Approximate values from a learned model for real and hypothetical materials (not first-principles results)

Ca2O3 (space group R-3) by ML-r²SCAN => birefringence magnitude 0.06
orthorhombic Sc$_{2}$GeTe$_{4}$ (space group Pnma) by ML-HSE => birefringence magnitude 0.19
Sr2CaAs2 (space group Cmc21) by ML-HSE => birefringence magnitude 0.05
LiLa3SnS7 (space group P63) by ML-r²SCAN => birefringence magnitude 0.01
NaAsP2O7 (space group P1) by ML-HSE => birefringence magnitude 0.09
orthorhombic RuNi$_{2}$Na$_{3}$O$_{6}$ (space group Fddd) by ML-r²SCAN+U and HSE06 => birefringence magnitude 0.36
monoclinic AgAs$_{3}$S$_{5}$ (space group C2/m) by ML-HSE => birefringence magnitude 1.08
trigonal Be$_{2}$BaAs$_{2}$ (space group P$\bar{3}$m1) by ML-HSE => birefringence magnitude 0.13
tetragonal Cr$_{2}$Mg$_{2}$SiO$_{25}$ (space group I4/mcm) by ML-HSE => birefringence magnitude 0.09
Sr3Mn4Cu2O13 (space group P21/c) by ML-r²SCAN+U and PBEsol+U => birefringence magnitude 0.32
NaCuTe2 (space group R-3m) by ML-r²SCAN => birefringence magnitude 1.34
triclinic IrZnGd$_{3}$Ca$_{2}$O$_{12}$ (space group P$\bar{1}$) by ML-HSE => birefringence magnitude 0.14
monoclinic SnTiHfO$_{6}$ (space group P2$_{1}$/c) by ML-HSE => birefringence magnitude 0.11
Ca7Al2Se5O5 (space group P21/c) by ML-r²SCAN and r²SCAN+rVV10 => birefringence magnitude 0.05
monoclinic Sr$_{2}$ZrO$_{8}$H$_{8}$ (space group P2$_{1}$/c) by ML-r²SCAN => birefringence magnitude 0.03
scheelite-type RbIO$_{4}$ by ML-r²SCAN => birefringence magnitude 0.01